Estimated by a model fitted to DFT

TmAu(100) (Pm-3m)/RuO2(100) (P42/mnm) interface by ML-predicted r²SCAN+rVV10 -> interfacial work of separation 4.65 J m⁻²
Pnma ZrGe(110) on Pm-3n Nb3Sn(100) by ML-predicted r²SCAN+rVV10 -> interfacial work of separation 3.51 J m⁻²
TiB2(0001) (P6/mmm)/LiNbO2(0001) (P63/mmc) interface by ML-predicted r²SCAN+rVV10 (remark: this method failed a lab check: work of separation) -> interfacial work of separation 1.76 J m⁻²
Ca2AsI(0001) (R-3m)/MnTiO3(0001) (R-3) interface by ML-predicted r²SCAN+rVV10 -> interfacial work of separation 0.29 J m⁻²
Pt3Ge2(001) (Pnma)/Cu2MgSiS4(010) (Pmn21) interface by ML-predicted r²SCAN+rVV10 (remark: this method failed a lab check: work of separation) -> interfacial work of separation 0.56 J m⁻²
In(101) on Li3PO4(010) (lithiophosphate structure) by ML-predicted r²SCAN+rVV10 (remark: this method failed a lab check: a work of adhesion's change between two substrates) -> interfacial work of separation 0.35 J m⁻²
P63/mmc Nb2AlC(0001) on C2/m Ga4GeO8(20-1) by ML-predicted r²SCAN+rVV10 (remark: this method failed a lab check: work of separation) -> interfacial work of separation 3.85 J m⁻²
TiO(201) (C2/m)/Na(110) (Im-3m) interface by ML-predicted r²SCAN+rVV10 -> interfacial work of separation 0.87 J m⁻²
Sc(0001) bonded to Mg-terminated MgB2(0001) by ML-predicted r²SCAN+rVV10 (remark: this method has passed no lab check, and failed one on pairs that react) -> interfacial work of separation 2.14 J m⁻²
LuMg(111) (Pm-3m)/MoS2(0001) (P63/mmc) interface by ML-predicted r²SCAN+rVV10 (remark: this method failed a lab check: work of separation) -> interfacial work of separation 1.63 J m⁻²
SrH2(001) (Pnma)/Sb2Te3(0001) (R-3m) interface by ML-predicted r²SCAN+rVV10 -> interfacial work of separation 0.36 J m⁻²
Mo2GaC(0001) (P63/mmc)/PrBr3(10-10) (P63/m) interface by ML-predicted r²SCAN+rVV10 (remark: this method failed a lab check: work of separation) -> interfacial work of separation 0.97 J m⁻²
Hf(0001) bonded to Pd2Si(0001) by ML-predicted r²SCAN+rVV10 (remark: this method has passed no lab check, and failed one on pairs that react) -> interfacial work of separation 4 J m⁻²
P6/mmm YSi2(10-11) on Pbam Ru5Si3(110) by ML-predicted r²SCAN+rVV10 -> interfacial work of separation 3.7 J m⁻²
ZrRh3(111) (Pm-3m)/NdGa2(0001) (P6/mmm) interface by ML-predicted r²SCAN+rVV10 -> interfacial work of separation 3.65 J m⁻²
Ag3Sn(021) (Pmmn)/CuSbS2(001) (Pnma) interface by ML-predicted r²SCAN+rVV10 (remark: this method failed a lab check: work of separation) -> interfacial work of separation 0.71 J m⁻²
Mo3Te4(10-11) (R-3)/ZrGe(010) (Pnma) interface by ML-predicted r²SCAN+rVV10 -> interfacial work of separation 1.35 J m⁻²
BiTaO4(010) (Pnna)/MgPSe3(0001) (R-3) interface by ML-predicted r²SCAN+rVV10 -> interfacial work of separation 0.25 J m⁻²
YSi(010) (Cmcm)/ZnSe(110) (F-43m) interface by ML-predicted r²SCAN+rVV10 (remark: this method failed a lab check: work of separation) -> interfacial work of separation 1.11 J m⁻²
I4/mcm Ir3Si(101) on P63/mmc Ru(10-11) by ML-predicted r²SCAN+rVV10 -> interfacial work of separation 5.52 J m⁻²
Bi2Te2S(0001) (R-3m)/Ag3AsS4(010) (Pmn21) interface by ML-predicted r²SCAN+rVV10 -> interfacial work of separation 0.3 J m⁻²
Ni2Si(101) (Pnma)/Cu(111) (Fm-3m) interface by ML-predicted r²SCAN+rVV10 -> interfacial work of separation 3.49 J m⁻²
Ir(001) bonded to HfC(001) by ML-predicted r²SCAN+rVV10 (remark: this method has passed no lab check, and failed one on pairs that react) -> interfacial work of separation 4.12 J m⁻²
Ag(100) (Fm-3m)/AlInP2(001) (P-4m2) [zincblende (100)] interface by ML-predicted r²SCAN+rVV10 (remark: this method failed a lab check: work of separation) -> interfacial work of separation 1.25 J m⁻²